{"compound": "CuPd(110) on a CaO(110) substrate", "method": "ML-r²SCAN+rVV10 with HSE06 band edges", "barrier height ΦBn [eV]": 2.6}
{"compound": "Au(001) on a SrO(110) substrate", "method": "ML-r²SCAN+rVV10 with HSE06 band edges", "barrier height ΦBn [eV]": 2.4}
{"compound": "Ca(111) on a SnO2(101) substrate", "method": "ML-r²SCAN+rVV10 with HSE06 band edges", "barrier height ΦBn [eV]": -0.5}
{"compound": "Tl(0001) on a CaSnO3(001) substrate", "method": "ML-r²SCAN+rVV10 with HSE06 band edges", "barrier height ΦBn [eV]": 0.7}
{"compound": "Cu(001) on BaF2(110) (fluorite structure)", "method": "ML-r²SCAN+rVV10 with HSE06 band edges", "barrier height ΦBn [eV]": 3.7}
{"compound": "Pt(001) on an YTaO4(010) substrate", "method": "ML-r²SCAN+rVV10 with HSE06 band edges", "barrier height ΦBn [eV]": 1.9}
{"compound": "TiN(001) on a 4H-structured SiC(10−10) substrate", "method": "ML-r²SCAN+rVV10 with HSE06 band edges", "barrier height ΦBn [eV]": 1.6}
{"compound": "Ag(001) on Ga2O3(11−20) (corundum structure)", "method": "ML-r²SCAN+rVV10 with HSE06 band edges", "barrier height ΦBn [eV]": 0.5}
{"compound": "Au(111) on Sc2O3(110) (bixbyite structure)", "method": "ML-r²SCAN+rVV10 with HSE06 band edges", "barrier height ΦBn [eV]": 3.2}
{"compound": "Cu(001) on KTaO3(110) (cubic perovskite structure)", "method": "ML-r²SCAN+rVV10 with HSE06 band edges", "barrier height ΦBn [eV]": -0.4}
{"compound": "Pt(001) on a WO3(−101) substrate", "method": "ML-r²SCAN+rVV10 with HSE06 band edges", "barrier height ΦBn [eV]": 0.1}
{"compound": "Co(0001) on a Ti-terminated PbTiO3(100) substrate", "method": "ML-r²SCAN+rVV10 with HSE06 band edges", "barrier height ΦBn [eV]": 0.8}
{"compound": "Zn(0001) on an Y2Si2O7(110) substrate", "method": "ML-r²SCAN+rVV10 with HSE06 band edges", "barrier height ΦBn [eV]": 2.4}
{"compound": "Os(0001) on a LiYF4(112) substrate", "method": "ML-r²SCAN+rVV10 with HSE06 band edges", "barrier height ΦBn [eV]": 4.5}
{"compound": "CuZn(110) on a CaO(110) substrate", "method": "ML-r²SCAN+rVV10 with HSE06 band edges", "barrier height ΦBn [eV]": 2.1}
{"compound": "Cu(001) on a BP(110) substrate", "method": "ML-r²SCAN+rVV10 with HSE06 band edges", "barrier height ΦBn [eV]": 1.3}
{"compound": "CuAu(101) on a SrF2(111) substrate", "method": "ML-r²SCAN+rVV10 with HSE06 band edges", "barrier height ΦBn [eV]": 3.9}
{"compound": "Ru(0001) on a TiO2-terminated SrTiO3(001) substrate", "method": "ML-r²SCAN+rVV10 with HSE06 band edges", "barrier height ΦBn [eV]": 0.4}
{"compound": "Ru(0001) on CaWO4(112) (scheelite structure)", "method": "ML-r²SCAN+rVV10 with HSE06 band edges", "barrier height ΦBn [eV]": 1.5}
{"compound": "Ag(001) on a Li3PO4(110) substrate", "method": "ML-r²SCAN+rVV10 with HSE06 band edges", "barrier height ΦBn [eV]": 4.6}
{"compound": "Co(0001) on a CdF2(110) substrate", "method": "ML-r²SCAN+rVV10 with HSE06 band edges", "barrier height ΦBn [eV]": 0.6}
{"compound": "TiN(001) on a PbWO4(101) substrate", "method": "ML-r²SCAN+rVV10 with HSE06 band edges", "barrier height ΦBn [eV]": 0.8}
{"compound": "AgMg(110) on a LaPO4(010) substrate", "method": "ML-r²SCAN+rVV10 with HSE06 band edges", "barrier height ΦBn [eV]": 2.6}
{"compound": "Au(111) on a LaAlO3(10−10) substrate", "method": "ML-r²SCAN+rVV10 with HSE06 band edges", "barrier height ΦBn [eV]": 2.6}
{"compound": "Cu(111) on a MgO(001) substrate", "method": "ML-r²SCAN+rVV10 with HSE06 band edges", "barrier height ΦBn [eV]": 3.7}
{"compound": "Al3Sc(111) on Sr-ended SrZrO3(101) (orthorhombic perovskite structure)", "method": "ML-r²SCAN+rVV10 with HSE06 band edges", "barrier height ΦBn [eV]": 1.0}
{"compound": "Ce(001) on a La-terminated La2SiO5(010) substrate", "method": "ML-r²SCAN+rVV10 with HSE06 band edges", "barrier height ΦBn [eV]": 1.3}
{"compound": "AgMg(110) on a rutile-structured TiO2(100) substrate", "method": "ML-r²SCAN+rVV10 with HSE06 band edges", "barrier height ΦBn [eV]": 0.3}
{"compound": "W(110) on a zinc blende-structured SiC(110) substrate", "method": "ML-r²SCAN+rVV10 with HSE06 band edges", "barrier height ΦBn [eV]": 0.5}
{"compound": "Ag(001) on TeO2(100) (paratellurite structure)", "method": "ML-r²SCAN+rVV10 with HSE06 band edges", "barrier height ΦBn [eV]": 1.5}
{"compound": "Pb(111) on a Sc2Si2O7(110) substrate", "method": "ML-r²SCAN+rVV10 with HSE06 band edges", "barrier height ΦBn [eV]": 1.7}
{"compound": "Mo(110) on a PbWO4(101) substrate", "method": "ML-r²SCAN+rVV10 with HSE06 band edges", "barrier height ΦBn [eV]": 1.4}